{"compound": "Al7Ta3O18", "space_group": "#1", "method": "ML-DFT-r2SCAN", "predicted bandgap [eV]": 3.94}
{"compound": "TiCo2SiC", "space_group": "#63", "method": "ML-DFT-r2SCAN", "ωp [eV]": 2.74}
{"compound": "brownmillerite-type Ca2Al2O5", "system": "Zn interstitial defect, growth conditions giving the lowest defect formation energy", "method": "ML-r2SCAN with HSE06 band edges", "remark": "further charges may be stable", "midgap formation energy [eV]": 2.97}
{"compound": "P-3m1 La2O3 (01-11)/P-4m2 AlInP2 (100) [zincblende (110)] interface", "method": "ML-r2SCAN+rVV10 with HSE06 band edges", "valence band offset of La2O3 with respect to AlInP2 [eV]": -2.33}
{"compound": "Bi7Zr4TaO21", "space_group": "C2", "method": "ML-DFT-HSE06", "predicted bandgap [eV]": 3.83}
{"compound": "In3GaO6", "space_group": "Pmmn", "system": "(010) surface, from the bulk band edges", "method": "ML-DFT-HSE06", "IP [eV]": 7.86}
{"compound": "Pbcn W2C(010) on Pnnm PtO2(110)", "method": "ML-r2SCAN+rVV10 with HSE06 band edges", "remark": "this method failed a lab check", "Ec − EF at the interface [eV]": 0.96}
{"compound": "Sr2Bi2O5", "space_group": "#11", "system": "N substituting for O", "method": "ML-DFT-HSE06", "remark": "further charges may be stable", "(-/0) charge transition level above the VBM [eV]": 1.54}